ML estimates for possibly hypothetical materials.

With ML-HSE06, we obtain for CsCuGaF6 (space group Pnma) a reflectance below the gap of 0.0381.
Calculations on ordered Sc₀.₅Al₀.₅N (space group Pmc2₁) with ML-HSE06 yield a reflectance below the gap of 0.147.
Calculations on CaBaCs₂Fr₂Br₈ (space group P1̄) with ML-r2SCAN and r2SCAN+rVV10 yield a reflectance below the gap of 0.0628.
Calculations on Ba₃Ge₄S (space group I4/mcm) with ML-r²SCAN yield a reflectance below the gap of 0.282.
Calculations on silver zinc gallium telluride (AgZn₂GaTe₄) (space group I4̄2m) with ML-r2SCAN and r2SCAN+rVV10 yield a reflectance below the gap of 0.245.
With ML-r²SCAN, we obtain for MgBe3Se4 (space group P-43m) a reflectance below the gap of 0.151.
With ML-HSE06, we obtain for Li2HfMoO6 (space group P63) a reflectance below the gap of 0.126.
With ML-r2SCAN+U and HSE06, we obtain for magnesium manganese cobalt fluoride (MgMnCoF₈) (space group P2₁) a reflectance below the gap of 0.0489.
With ML-HSE06, we obtain for CsCoNb2O7 (space group P2/c) a reflectance below the gap of 0.118.
Calculations on Sr₂TiO₄ (distrontium titanate) (space group I4/mmm) with ML-HSE06 yield a reflectance below the gap of 0.120.
With ML-r²SCAN, we obtain for YH₃Se₃O₆ (space group P1) a reflectance below the gap of 0.085.
Calculations on copper tungsten oxide (Cu₃W₂O₉) (space group P1̄) with ML-r2SCAN and PBEsol+U yield a reflectance below the gap of 0.147.